Estimated by a model fitted to DFT

- P4/mmm MnPt(001) on Im-3m Li(100): ML-estimated r²SCAN+rVV10 work of separation 2.76 J/m²
- hexagonal SrAgP (0001)/trigonal CaCd2P2 (0001) interface: ML-estimated r²SCAN+rVV10 work of separation 1.26 J/m²
- orthorhombic SrHfO3 (101)/tetragonal Ba2ZrO4 (001) interface: ML-estimated r²SCAN+rVV10 work of separation 2.75 J/m²
- Cu (111)/Ti-terminated 312 MAX-type Ti3AlC2 (0001): ML-estimated r²SCAN+rVV10 (remark: this method has passed no lab check, and failed one on pairs that react) work of separation 4.12 J/m²
- cubic TiCoSb (110)/rhombohedral RbLuS2 (10-14) interface: ML-estimated r²SCAN+rVV10 work of separation 0.81 J/m²
- C2/m Ni3Sn4(001) on Cmcm ScGe2(010): ML-estimated r²SCAN+rVV10 work of separation 2.06 J/m²
- F-43m TmNiSb(110) on F-43m YNiBi(100): ML-estimated r²SCAN+rVV10 work of separation 2.09 J/m²
- hexagonal ScB2 (10-11)/hexagonal NdGa2 (10-11) interface: ML-estimated r²SCAN+rVV10 work of separation 2.36 J/m²
- Pnma GeSe(100) on P63/mmc AgCoO2(0001): ML-estimated r²SCAN+rVV10 work of separation 1.32 J/m²
- cubic YMg (100)/orthorhombic LaAsTe (001) interface: ML-estimated r²SCAN+rVV10 (remark: this method failed a lab check: work of separation) work of separation 2.22 J/m²
- rhombohedral Ti5Al2C3 (0001)/rhombohedral LaAlO3 (11-20) interface: ML-estimated r²SCAN+rVV10 (remark: this method failed a lab check: work of separation) work of separation 2.52 J/m²
- R-3m SrCN2(01-12) on Fd-3m Si(100): ML-estimated r²SCAN+rVV10 work of separation 1.03 J/m²
- trigonal Co2AlSi2 (01-11)/orthorhombic ScGe (010) interface: ML-estimated r²SCAN+rVV10 work of separation 2.39 J/m²
- orthorhombic ScSi (010)/TiSi2 (001) (Fddd) interface: ML-estimated r²SCAN+rVV10 work of separation 2.59 J/m²
- cubic InTe (111)/rhombohedral InGaZnO4 (11-20) interface: ML-estimated r²SCAN+rVV10 (remark: this method failed a lab check: work of separation) work of separation 0.88 J/m²
- cubic LaH2 (110)/cubic KCl (100) interface: ML-estimated r²SCAN+rVV10 (remark: this method failed a lab check: work of separation) work of separation 0.28 J/m²
- cubic Cu (111)/trigonal Ni2In3 (0001) interface: ML-estimated r²SCAN+rVV10 work of separation 2.3 J/m²
- rhombohedral Ni3C (11-23)/hexagonal AlN (10-10) interface: ML-estimated r²SCAN+rVV10 (remark: this method failed a lab check: work of separation) work of separation 2.63 J/m²
- Pb(111) on MoSi2(101) (molybdenum disilicide structure): ML-estimated r²SCAN+rVV10 (remark: this method has passed no lab check, and failed one on pairs that react) work of separation 1.49 J/m²
- tetragonal SrNb4O6 (001)/rhombohedral KLaO2 (10-14) interface: ML-estimated r²SCAN+rVV10 (remark: this method failed a lab check: work of separation) work of separation 0.84 J/m²
- tetragonal MnF2 (110)/orthorhombic Ag3PS4 (100) interface: ML-estimated r²SCAN+rVV10 work of separation 0.49 J/m²
- P63/mmc PtSb(10-10) on Pnma PrScO3(100): ML-estimated r²SCAN+rVV10 (remark: this method failed a lab check: work of separation) work of separation 0.98 J/m²
- cubic IrP3 (100)/tetragonal BaTiO3 (100) interface: ML-estimated r²SCAN+rVV10 work of separation 1.14 J/m²
- monoclinic TaSb2 (20-1)/orthorhombic Cu3Sn (100) interface: ML-estimated r²SCAN+rVV10 work of separation 1.45 J/m²